Machine-learning estimates for known or invented materials (not calculations)

ML-r2SCAN+rVV10 with HSE06 band edges run on interface between Pt3Sn (111) and ZrO2-terminated cubic perovskite-structured BaZrO3 (001) finished: n-SBH = 2.29 eV
ML-r2SCAN+rVV10 run on orthorhombic Cu6SScSe4 (space group No. 21) finished: bulk modulus = 78 GPa
ML-r2SCAN run on monoclinic BaNbO6Ta (space group No. 10) finished: bulk modulus = 94 GPa
ML-r2SCAN and PBEsol+U run on MnTm2Se2S2 (space group Cm) finished: εs = 17.6
ML-r2SCAN+rVV10 run on amorphous Ag30Zr25Sb11Se34 (at.%) (remark: a learned potential made the glass) finished: E-modulus = 51.0 GPa
ML-r2SCAN and HSE06 run on KTlZrF6 (space group C2/m) finished: εs = 10.6
ML-r2SCAN+rVV10 run on orthorhombic SnSr3Te4 (space group No. 40) finished: predicted band gap = 1.10 eV
ML-r2SCAN+rVV10 run on ZrSiS/monolayer ZrNCl contact finished: unrelaxed work of adhesion = 0.24 J/m²
an ML model of a dielectric-dependent hybrid with spin–orbit coupling run on NaxAg1−xNbO3 (x = 0.5)/LaxY1−xScO3 (x = 0.5) heterostructure on LaScO3(001) (remark: this method failed a lab check) finished: band offset CBM(La0.5Y0.5ScO3) − CBM(Na0.5Ag0.5NbO3) = 3.01 eV
ML-r2SCAN+rVV10 run on PtO2 (010)/CuAl (001) interface (remark: this method failed a lab check) finished: ideal work of separation = 4.74 J/m²
ML-r2SCAN+rVV10 run on Na2ScAgI2Cl4 (space group P-1) finished: effective hole mass = 1.75 m0
ML-r2SCAN+rVV10 run on BaZrO3 (100)/InGaN2 (010) [wurtzite (10-10)] interface (remark: this method failed a lab check) finished: ideal work of separation = 1.71 J/m²
ML-r2SCAN with HSE06 band edges run on monoclinic Ca2FeN2 (space group No. 12), aluminum replacing calcium (Al_Ca) (remark: further charges may be stable) finished: (0/-1) CTL above the VBM = 1.55 eV
ML-r2SCAN run on GaNV2 MAX phase, neutral missing gallium atom (Va_Ga), Ga-rich chemical potentials finished: E_form = 1.83 eV
ML-r2SCAN run on Mo, dilute W solute finished: E_sol relative to the pure solute element = -0.18 eV
an ML model of the study of adsorption in HSE06 (starting from r2SCAN's structures) run on orthorhombic Cu4Si4Y3(100) slab (space group No. 71) finished: OH adsorption energy (HSE06) = -1.96 eV
ML-r2SCAN run on orthorhombic GeRaSe3(100) slab (space group No. 62) finished: surface energy per unit area = 0.28 J/m²
ML-r2SCAN run on Hf12Ti11TcO35F (space group P1) finished: E_f = -3.31 eV per atom
ML-r2SCAN run on rhombohedral AlC4Ga3Ti3V5 (space group No. 166) finished: electron-phonon resistivity at 300 K = 36.8 uOhm cm
ML-r2SCAN with HSE06 band edges run on HfSi/O-terminated diamond (100) (remark: this method failed a lab check) finished: n-SBH = 3.14 eV
ML-r2SCAN run on tetragonal Fe4Mn5(211) slab (space group No. 123) finished: work function Φ = 4.05 eV
ML-r2SCAN+rVV10 with HSE06 band edges run on interface between TiN (001) and B-type pentoxide-structured Nb2O5 (100) finished: n-SBH = 0.38 eV
ML-r2SCAN run on a-HfSiO4/MoRu interface (remark: a learned potential made the glass) finished: unrelaxed W_sep = 1.51 J/m²
ML-r2SCAN+rVV10 run on monoclinic Ge3S4Sr (space group No. 6) finished: E_f = -0.83 eV per atom
ML-r2SCAN run on monoclinic AlBiI6 (space group No. 12) finished: effective hole mass = 1.91 m0
ML-r2SCAN with HSE06 band edges run on monoclinic AsP3Si2Zn2 (space group No. 5), interstitial copper (Cu_i), under the most favorable growth conditions for the defect (remark: further charges may be stable) finished: defect formation energy at mid-gap = 1.49 eV
ML-r2SCAN+U run on BaSrLa4Ni2O10 (space group P-62c) finished: shear elastic modulus = 57 GPa
ML-r2SCAN, from the Fermi surface run on tetragonal Al8CoY2 (space group No. 123) finished: mean plasma frequency = 4.52 eV
ML-r2SCAN+rVV10 run on NaGa2SbTe2 (space group I-4m2) finished: E_f = -0.49 eV per atom
ML-r2SCAN with HSE06's shift run on amorphous As65Ga8Sn6S21 (remark: a learned potential made the glass; this method failed a lab check) finished: predicted Tauc gap energy ET = 0.79 eV
ML-r2SCAN+rVV10 run on rhombohedral Al2HgTe(0001) slab (space group No. 166) finished: work function Φ = 4.61 eV
ML-r2SCAN run on monoclinic BaLaMnN4 (space group No. 11) finished: εs = 19.5